Properties predicted by machine learning for materials that may not exist (not simulated directly)

1L-GaTe supported on CoSi2(110) was studied in ML-r²SCAN+rVV10 with HSE06 band edges (remark: this method failed a lab check), where its Schottky barrier height for electrons equals 0.6 eV.
a-Si–As–S (5 at.% Si, 87 at.% As and 8 at.% S) was studied in ML-HSE06 (remark: a learned potential made the glass), where its estimated E_g excluding tail states equals 1.8 eV.
RbHgBrCl2 in P4/mmm was studied in ML-r²SCAN+rVV10, where its estimated bandgap energy equals 0.0 eV.
Within ML-r²SCAN+rVV10, orthorhombic BaRaCa4S6 in Immm, No. 71 is found to have a m_h of 0.9 m_e.
Within ML-r²SCAN, a triclinic PbHfS3(-143) slab in P-1, No. 2 is found to have a surface energy of 0.3 J/m².
the InP(110)/Si2N2O(110) heterojunction was studied in ML-r²SCAN+rVV10 with HSE06 band edges, where its valence band offset (InP relative to Si2N2O) equals 1.5 eV.
Na3SbO4 in P2/c (at 300 K) was studied in ML-r²SCAN, where its κ_L (isotopically pure) equals 3 W/(m·K).
rhombohedral CaTl4Hg3Rh4F24 in R3, No. 146 was studied in ML-r²SCAN, where its estimated bandgap energy equals 1.7 eV.
a-Ti0.38Hf0.37La0.25Ox was studied in ML-r²SCAN+rVV10 (remark: a learned potential made the glass), where its Young's modulus equals 115 GPa.
Within ML-r²SCAN+U+rVV10 and HSE06, trigonal Tl3Mg2CoF9 in P-3m1, No. 164 is found to have a static k value of 17.
Within ML-PBEsol, tetragonal ScNbGe in I4/mmm, No. 139 is found to have an elastic shear modulus of 45 GPa.
Within ML-r²SCAN with HSE06 band edges, a WRh3/3C-SiC(110) Schottky contact (remark: this method failed a lab check) is found to have a Schottky barrier height for electrons of 0.7 eV.
The (102) surface of Sc3Si2 in P4/mbm was studied in ML-r²SCAN, where its ΔE_H* (r2SCAN) equals -1.3 eV.
Within ML-r²SCAN, orthorhombic Zr6PdC4 in Cmcm, No. 63 is found to have a bare plasma frequency ω_pl of 2.7 eV.
a film of crystalline Hf3Tl on amorphous ZrO2 was studied in ML-r²SCAN (remark: a learned potential made the glass; this method failed a lab check), where its effective work function equals 3.6 eV.
Within ML-r²SCANh, monoclinic GeTeO4 in Pc, No. 7 (remark: without LO-TO splitting) is found to have a top zone-centre optical mode of 872 cm-1.
a film of crystalline Mo3NbC4 on amorphous Al2O3, with 2 O/nm² at the interface was studied in ML-r²SCAN (remark: a learned potential made the glass; this method failed a lab check), where its effective work function equals 4.2 eV.
triclinic K2Ni(H2P2O7)2·2H2O in P-1, No. 2 was studied in ML-r²SCAN+U (remark: without LO-TO splitting), where its top zone-centre optical mode equals 3529 cm-1.
Within ML-r²SCAN+rVV10, 1L-arsenene supported on NiSi2(110) is found to have a W_ad (unrelaxed) of 0.6 J/m².
Within ML-r²SCAN, cubic ordered Ga0.875Al0.125As in F-43m, No. 216 (at a temperature of 300 K) is found to have a κ_L (isotopically pure) of 36 W/(m·K).
Within ML-HSE06, orthorhombic Y7AuSe5 in Cmcm, No. 63 is found to have an estimated bandgap energy of 0.0 eV.
a-Si0.5Al0.42La0.08Ox was studied in ML-HSE06 (remark: a learned potential made the glass), where its estimated E_gap (incl. tail states) equals 5.6 eV.
monoclinic AlOsSi2 in P2_1/m, No. 11 was studied in ML-r²SCAN, quasi-harmonic to first order, where its direction-averaged linear expansion coefficient α_L(300 K) computed with the r2SCAN functional equals 7 ppm/K.
Within ML-r²SCAN+U, a trigonal KMnFeF6(10-10) slab in P321, No. 150 (from the bulk band edges) is found to have an E_vac − E_VBM of 6.1 eV.
Within ML-r²SCAN+rVV10, V(110) on TaN-ended Ta2N(−12−11) (ε-Fe2N structure) (remark: this method failed a lab check) is found to have a separation work of 4.7 J/m².
two-layer HfSiTe was studied in ML-r²SCAN+rVV10 (remark: this method failed a lab check), where its work of adhesion (W_ad) equals 0.44 J/m².
Within ML-r²SCAN, a film of crystalline V3Pt on amorphous HfO2 (remark: a learned potential made the glass) is found to have a W_sep (unrelaxed) of 3.5 J/m².
Within ML-r²SCAN with HSE06 band edges, the point defect V_P in monoclinic KSmP2S6 in P2_1, No. 4 (optimal growth conditions for forming the defect) (remark: further charges may be stable) is found to have a formation energy ΔE_f with the Fermi level at the center of the bandgap of 1.8 eV.
Within ML-r²SCAN+D3, a-Ge–Sb–S (10 at.% Ge, 34 at.% Sb and 56 at.% S) (remark: a learned potential made the glass) is found to have an E_form of -0.2 eV atom⁻¹.
cubic BaLiAgBi in F-43m, No. 216 was studied in ML-r²SCAN+rVV10, where its elastic shear modulus equals 12 GPa.
orthorhombic ScTi5N3 in Imma, No. 74 was studied in ML-r²SCAN, where its bare plasma frequency ω_pl equals 3.1 eV.
rhombohedral LaZr4Ga8Co9 in R-3m, No. 166 was studied in ML-r²SCAN, where its elastic shear modulus equals 73 GPa.